Nb₂O₉Sr₄ (C2/c) / ML-r2SCAN / hole effective mass: 9.6 m_0
Ag2MgGeS4 (I-4) / ML-r2SCAN, averaged at 300 K, over all directions / mean hole effective mass mh*: 1.57 m_0
Al₂CN₄Zn (P1) / ML-HSE06 with spin-orbit coupling where it matters, averaged at 300 K, over all directions / average hole effective mass (HSE06): 1.65 m_0
Fe2Se2S (C2/m) / ML-r2SCAN+rVV10 / hole effective mass: 0.83 m_0
As₆BaSr₈ (R3̄) / ML-r2SCAN+rVV10 / hole effective mass: 0.71 m_0
NaBrO₄·H₂O (C2/c) / ML-r2SCAN / hole effective mass: 10.6 m_0
BeRuSiZr (F4̄3m) / ML-r2SCAN / hole effective mass: 0.58 m_0
AlF₆K₂Li (Fm3̄m) / ML-r2SCAN / hole effective mass: 5.8 m_0
CaGe₄O₂₄Se₄Sr₃ (P3̄1c) / ML-r2SCAN / hole effective mass: 7.3 m_0
AgCl₅Cs₂ (I4mm) / ML-r2SCAN+rVV10 / hole effective mass: 2.25 m_0
Cl₆CuHgRb₂ (I4/mmm) / ML-r2SCAN+U+rVV10 / hole effective mass: 1.23 m_0
Cs6Rb5Na5H16 (R-3m) / ML-r2SCAN+rVV10 / hole effective mass: 1.46 m_0